Estimates for ideal, clean interfaces

| crystal | functional | remark | interfacial work of separation [J/m2] |
|---|---|---|---|
| Pbam Y4C5(010) on P63/m Ti3Se4(10-10) | ML-predicted r2SCAN+rVV10 | - | 2.33 |
| P6/mmm TiB2(10-12)/Pm-3m ScPt3(100) | ML-predicted r2SCAN+rVV10 | - | 4.65 |
| Pnma IrSi(101)/Cmce KO(111) | ML-predicted r2SCAN+rVV10 | this method failed a lab check: work of separation | 0.7 |
| C2/m Pt3Si(11-1)/Fm-3m Co2MnGa(100) | ML-predicted r2SCAN+rVV10 | - | 4.27 |
| Fm-3m Fe3Si(111)/R-3m Bi(0001) | ML-predicted r2SCAN+rVV10 | - | 1.52 |
| Zr(0001)/LiF(110) (rock salt structure) | ML-predicted r2SCAN+rVV10 | this method failed a lab check: a work of adhesion's change between two substrates | 0.8 |
| Pm-3n V3Ge(110)/P-62m Yb3Si5(10-11) | ML-predicted r2SCAN+rVV10 | - | 4.32 |
| P4/mmm CoPt(001)/Im-3m Nb(100) | ML-predicted r2SCAN+rVV10 | - | 4.64 |
| P-3m1 HfTe2(0001)/Fd-3m Ge(100) | ML-predicted r2SCAN+rVV10 | this method failed a lab check: work of separation | 0.46 |
| Pnnm RuSb2(110)/P-3m1 Hf2N2S(0001) | ML-predicted r2SCAN+rVV10 | - | 0.6 |
| P6_222 NbGe2(10-10)/C2/m MgV2O6(001) | ML-predicted r2SCAN+rVV10 | this method failed a lab check: work of separation | 1.36 |
| P-43m Cu3NbS4(100)/I-42m Cu2ZnGeSe4(001) | ML-predicted r2SCAN+rVV10 | - | 1.04 |
| Fm-3m NiSi2(111) on R-3m YOF(0001) | ML-predicted r2SCAN+rVV10 | this method failed a lab check: work of separation | 0.39 |
| Fm-3m Cu(100) on C2/m Ti8Se3(20-1) | ML-predicted r2SCAN+rVV10 | - | 3.51 |
| Fm-3m Pt(100) on Pnma Ir2Si(001) | ML-predicted r2SCAN+rVV10 | - | 4.13 |
| Cmcm Sr2Ta2O7(010)/I4mm BaSrTi2O6(100) [perovskite (110)] | ML-predicted r2SCAN+rVV10 | - | 0.99 |